Machine-learning estimates for materials that may not exist (not first-principles results):

amorphous KTe (atomic ratio K:Te = 29:71); ML-r2SCAN with HSE06's shift (remark: a learned potential made the glass; this method failed a lab check); estimated optical band gap (Tauc): 1.00 eV
amorphous Nb27.95Ga0.86O71.18; ML-r2SCAN with HSE06's shift (remark: a learned potential made the glass; this method failed a lab check); estimated optical band gap (Tauc): 4.15 eV
amorphous Si–Y–O–N (32.9 at.% Si, 7.2 at.% Y, 26.3 at.% O and 33.5 at.% N); ML-r2SCAN with HSE06's shift (remark: a learned potential made the glass; this method failed a lab check); estimated optical band gap (Tauc): 4.66 eV
amorphous Si87Al7B6 oxynitride with 41% N; ML-r2SCAN with HSE06's shift (remark: a learned potential made the glass; this method failed a lab check); estimated optical band gap (Tauc): 5.31 eV
amorphous GaGeSe (atomic ratio Ga:Ge:Se = 22:11:67); ML-r2SCAN with HSE06's shift (remark: a learned potential made the glass; this method failed a lab check); estimated optical band gap (Tauc): 1.57 eV
amorphous InGeAs (atomic ratio In:Ge:As = 11:47:42); ML-r2SCAN with HSE06's shift (remark: a learned potential made the glass; this method failed a lab check); estimated optical band gap (Tauc): 0.45 eV
amorphous La16Bi12.8B11.2O60; ML-r2SCAN with HSE06's shift (remark: a learned potential made the glass; this method failed a lab check); estimated optical band gap (Tauc): 3.68 eV
amorphous In21Te79; ML-r2SCAN with HSE06's shift (remark: a learned potential made the glass; this method failed a lab check); estimated optical band gap (Tauc): 0.73 eV
amorphous Ge26.5Ba10.3O63.2; ML-r2SCAN with HSE06's shift (remark: a learned potential made the glass; this method failed a lab check); estimated optical band gap (Tauc): 4.43 eV
amorphous Si–Y–Al–B–O–N (28.9 at.% Si, 4.1 at.% Y, 2.6 at.% Al, 1.5 at.% B, 49.1 at.% O and 13.9 at.% N); ML-r2SCAN with HSE06's shift (remark: a learned potential made the glass; this method failed a lab check); estimated optical band gap (Tauc): 5.43 eV
amorphous NbInTe (atomic ratio Nb:In:Te = 31:10:59); ML-r2SCAN with HSE06's shift (remark: a learned potential made the glass; this method failed a lab check); estimated optical band gap (Tauc): 1.26 eV
amorphous Zr16.1Al9.5Ti8.4Y1.1O64.9; ML-r2SCAN with HSE06's shift (remark: a learned potential made the glass; this method failed a lab check); estimated optical band gap (Tauc): 4.41 eV
amorphous Si20Li7.6P6.9Al1.8O63.7; ML-r2SCAN with HSE06's shift (remark: a learned potential made the glass; this method failed a lab check); estimated optical band gap (Tauc): 7.36 eV
amorphous Si29.2Nb2.4Ca2O66.4; ML-r2SCAN with HSE06's shift (remark: a learned potential made the glass; this method failed a lab check); estimated optical band gap (Tauc): 5.09 eV
amorphous Y37Al37Hf26 oxide; ML-r2SCAN with HSE06's shift (remark: a learned potential made the glass; this method failed a lab check); estimated optical band gap (Tauc): 5.71 eV
amorphous La–Hf–O–N (36.1 at.% La, 6.4 at.% Hf, 39.2 at.% O and 18.4 at.% N); ML-r2SCAN with HSE06's shift (remark: a learned potential made the glass; this method failed a lab check); estimated optical band gap (Tauc): 3.02 eV